Machine-learning estimates, not calculations

{"formula": "wurtzite GaN", "sg": "P63mc", "case": "As on N's site next to interstitial Co", "xc": "estimated HSE06", "binding energy ((As_N–Co_i)••• from As_N• + Co_i••, > 0 is attractive) [eV]": 0.32}
{"formula": "corundum (Al2O3)", "case": "Li_i–C_Al center", "xc": "ML-predicted HSE06", "binding energy (neutral pair from neutral constituents, > 0 is attractive) [eV]": 4.67}
{"formula": "zircon (ZrSiO4)", "case": "C_i–Mg_Zr center", "xc": "estimated HSE06", "binding energy (p-type limit, E_F = E_v, > 0 is attractive) [eV]": 1.57}
{"formula": "cubic BN", "case": "Ge_B–F_N center", "xc": "ML-HSE06", "binding energy ((F_N–Ge_B)• from F_N× + Ge_B•, > 0 is attractive) [eV]": 2.08}
{"formula": "4H-SiC", "case": "migration of the Fe interstitial, singly positive", "xc": "ML-estimated HSE06", "migration barrier [eV]": 2.4}
{"formula": "CuAu-type In0.5Ga0.5As", "case": "Ta_In–Ga_As center, ordered alloy phase", "xc": "surrogate HSE06", "binding energy (neutral pair from neutral constituents, > 0 is attractive) [eV]": 1.84}
{"formula": "bulk 2H-WS2", "case": "migration of the Mo interstitial, doubly positive", "xc": "ML-r2SCAN", "migration barrier [eV]": 1.27}
{"formula": "anatase TiO2", "sg": "#141", "case": "Zr_Ti–Si_O center", "xc": "ML-estimated HSE06", "remark": "shallow levels aren't counted", "trap level E_t − E_v (0/-) [eV]": 3.18}